| compound | symmetry | system | functional | result |
|---|---|---|---|---|
| copper platinum bismuth oxide (CuPtBiO6) | P42nm | - | ML-r2SCAN+U | rms Fermi velocity 1.33 ×10⁵ m/s |
| La7PrSe7SF8 | P4/nmm | - | ML-r²SCAN | hole mass (in the ab plane) 0.77 m_e |
| zirconium niobium cobalt oxide (ZrNb2Co5O13) | R3m | 300 K | ML-r2SCAN+U | frequency below which heat is carried (50%) 66.4 cm-1 |
| intermetallic CoZnAl2 | P4/mmm | - | ML-r²SCAN | absorption of a small sphere in water (700 to 1350 nm) 4.42 μm²/μm³ |